Machine-learning estimates, not calculations

With ML-predicted r²SCAN+rVV10, we obtain for the AuSn(0001) (P6$_{3}$/mmc)/BiOF(001) (P4/nmm) interface (remark: this method failed a lab check: work of separation) a work of separation of 0.34 J/m².
With ML-predicted r²SCAN+rVV10, we obtain for the TaS$_{2}$(0001) (P6$_{3}$/mmc)/LaSn$_{3}$(111) (Pm$\bar{3}$m) interface a work of separation of 1.29 J/m².
With ML-predicted r²SCAN+rVV10, we obtain for P63/mmc AuSn(10-10) on Pm-3m SrHg(100) a work of separation of 1.8 J/m².
With ML-predicted r²SCAN+rVV10, we obtain for the CuAu(110) (P4/mmm)/ZrB$_{2}$(11$\bar{2}$0) (P6/mmm) interface a work of separation of 3.29 J/m².
With ML-predicted r²SCAN+rVV10, we obtain for the YGe$_{3}$(010) (Cmcm)/CrO$_{2}$(100) (P4$_{2}$/mnm) interface a work of separation of 3.13 J/m².
With ML-predicted r²SCAN+rVV10, we obtain for the MnIr(101) (P4/mmm)/Ta(111) (Im$\bar{3}$m) interface a work of separation of 4.35 J/m².
Calculations on Cmcm ScSi(010) on R3m RbIO3(11-20) with ML-predicted r²SCAN+rVV10 (remark: this method failed a lab check: work of separation) yield a work of separation of 2.81 J/m².
With ML-predicted r²SCAN+rVV10, we obtain for the SiC(110) (F$\bar{4}$3m)/HgCdO$_{2}$(11$\bar{1}$) (C2/m) interface a work of separation of 2.64 J/m².
Calculations on a film of Ir(001) on MgB-terminated MgB$_{2}$(10$\bar{1}$4) (aluminium diboride structure) with ML-predicted r²SCAN+rVV10 (remark: this method has passed no lab check, and failed one on pairs that react) yield a work of separation of 4.24 J/m².
Calculations on the CrSBr(001) (Pmmn)/Cs$_{2}$SnCl$_{6}$(110) (Fm$\bar{3}$m) interface with ML-predicted r²SCAN+rVV10 yield a work of separation of 0.14 J/m².
Calculations on the HoS(100) (Fm$\bar{3}$m)/FeSn(0001) (P6/mmm) interface with ML-predicted r²SCAN+rVV10 yield a work of separation of 1.82 J/m².
Calculations on the Ti$_{2}$AlN(0001) (P6$_{3}$/mmc)/LaCuO$_{3}$(11$\bar{2}$0) (R$\bar{3}$c) interface with ML-predicted r²SCAN+rVV10 yield a work of separation of 7.27 J/m².
With ML-predicted r²SCAN+rVV10, we obtain for a film of Ga(010) on TaN(10$\bar{1}$1) (ε-TaN structure) (remark: this method has passed no lab check, and failed one on pairs that react) a work of separation of 2.19 J/m².
Calculations on the SrO(100) (Fm$\bar{3}$m)/Cs$_{2}$ZrCl$_{6}$(100) (Fm$\bar{3}$m) interface with ML-predicted r²SCAN+rVV10 yield a work of separation of 0.22 J/m².
With ML-predicted r²SCAN+rVV10, we obtain for the Ta$_{2}$B(001) (I4/mcm)/Pt(110) (Fm$\bar{3}$m) interface a work of separation of 5.93 J/m².
Calculations on La(111) on ScN(001) (rock salt structure) with ML-predicted r²SCAN+rVV10 (remark: this method failed its lab check) yield a work of separation of 1.52 J/m².